Ag2CuIr4O11 (P2221) was studied in ML-DFT-r2SCAN, where its ε2^inter(2 eV) equals 3.65.
Within ML-DFT-r2SCAN, BiGeMg3 (Pmma) is found to have an ε2^inter(2 eV) of 19.2.
Within ML-DFT-r2SCAN, Al2Au4Mg3 (C2/m) is found to have an ε2^inter(2 eV) of 16.0.
Within ML-DFT-r2SCAN, AgHf6In (P4/mmm) is found to have an ε2^inter(2 eV) of 22.0.
CuHf2Sb (P21/m) was studied in ML-DFT-r2SCAN, where its ε2^inter(2 eV) equals 13.6.
As3BaCa3Pd4Sn13 (Cm) was studied in ML-DFT-r2SCAN, where its ε2^inter(2 eV) equals 24.1.
AgMo6Se6 (C2/m) was studied in ML-r²SCAN+rVV10, where its ε2^inter(2 eV) equals 9.5.
Within ML-DFT-r2SCAN, Mg6NiHf5 (Cmmm) is found to have an ε2^inter(2 eV) of 23.3.
Within ML-DFT-r2SCAN, GaPd3 (Cmcm) is found to have an ε2^inter(2 eV) of 17.2.
In2La3Ni2RuSn (Amm2) was studied in ML-DFT-r2SCAN, where its ε2^inter(2 eV) equals 20.1.
Within ML-DFT-r2SCAN, CoHf12MgTiZn (Pc) is found to have an ε2^inter(2 eV) of 22.6.
Within ML-DFT-r2SCAN, Al4CaMg2Mn (C2/m) is found to have an ε2^inter(2 eV) of 28.0.
La9Pb4Ru4Ti3 (Pnma) was studied in ML-DFT-r2SCAN, where its ε2^inter(2 eV) equals 21.6.
Mo4ScTa (F-43m) was studied in ML-DFT-r2SCAN, where its ε2^inter(2 eV) equals 41.1.
Within ML-DFT-r2SCAN, Mg3Pd4Ti4 (Immm) is found to have an ε2^inter(2 eV) of 19.4.
C4Fe2PuSr (P-6m2) was studied in ML-DFT-r2SCAN, where its ε2^inter(2 eV) equals 13.8.